Approximate values from a learned model for real and hypothetical materials.

When a ZnSe2 (110)/cubic ZnS (110) junction is calculated with ML-r2SCAN+rVV10, the minimum interfacial distance is 2.38 Å.
We ran ML-r2SCAN+rVV10 on a KLuS2 (0001)/Si (100) junction, lattice match 3 and found that its minimum interfacial distance is 3.37 Å.
When a SiO2 (001) [P4_12_12]/trigonal SiO2 (10-10) junction is calculated with ML-r2SCAN+rVV10, the minimum interfacial distance is 1.60 Å.
When a Ti3AlC2 (0001)/LaNi2 (111) junction, lattice match 2 is calculated with ML-r2SCAN+rVV10, the minimum interfacial distance is 2.52 Å.
When Im-3m Ta(110) on P63/mmc Hf(0001) is calculated with ML-r2SCAN+rVV10, the minimum interfacial distance is 2.83 Å.
We ran ML-r2SCAN+rVV10 on an AlP (110)/TiO (20-1) junction and found that its minimum interfacial distance is 2.10 Å.
We ran ML-r2SCAN+rVV10 on an As2Te3 (100)/SrTiO3 (100) junction and found that its minimum interfacial distance is 2.96 Å.
We ran ML-r2SCAN+rVV10 on a Ca (100)/CrB (010) junction, lattice match 3 and found that its minimum interfacial distance is 2.65 Å.